Task: estimate the ML-r²SCAN+D3 result for As55Sb14Se31 glass (remark: a learned potential made the glass).
Answer: formation energy per atom (ΔE_f) 0.04 eV atom⁻¹

Q: What does ML-RPBE give for the (111) surface of Hf4SN3 (R-3m)?
A: The RPBE adsorption energy of O is -2.31 eV.

Q: What does ML-r2SCAN give for Mg24Cu5Ni3IrRh15 (R3m, #160)?
A: The Drude plasma frequency is 4.30 eV.

Q: What does ML-r2SCAN give for Rb2VF4 (I4/mmm, #139)?
A: The ΔH_f is -3.04 eV atom⁻¹.

Q: What does ML-r²SCAN+rVV10 give for Ba2BiRu2Br2Cl13 (P4mm)?
A: The estimated E_gap is 0.48 eV.

Q: What does ML-r²SCAN+rVV10 with HSE06 band edges give for R-3c Ga2O3(0001) on R-3m CaGa2As2(10-14)?
A: The E_v(Ga2O3) - E_v(CaGa2As2) is -4.66 eV.

Q: What does ML-r²SCAN+rVV10 give for La4Si3 (I-43d, #220)?
A: The estimated E_gap is 0.00 eV.

Q: What does ML-r²SCAN+rVV10 give for Cd2CV2O6Ta2·5H2O (P-1, #2)?
A: The hole mass is 14.3 m_e.

Task: estimate the ML-r²SCAN+rVV10 result for Ba3Cd6Te2O22 (P-1, #2) (remark: without LO-TO splitting).
Answer: highest phonon wavenumber at q = 0 (without LO–TO splitting) 806 1/cm

Task: estimate the ML-r2SCAN result for the (10-13) face of BZr2N3 (P-3m1, #164).
Answer: WF 2.98 eV

Task: estimate the ML-HSE06 + SOC result for the interface of Al0.125Ga0.875As0.5Sb0.5 with CdSe grown on InP(001) (remark: this method failed a lab check).
Answer: E_v(Al0.125Ga0.875As0.5Sb0.5) - E_v(CdSe) 1.08 eV

Task: estimate the ML-r2SCAN result for the (211) surface of WFeSn (F-43m) (from the bulk band edges).
Answer: valence band maximum below the vacuum level 4.62 eV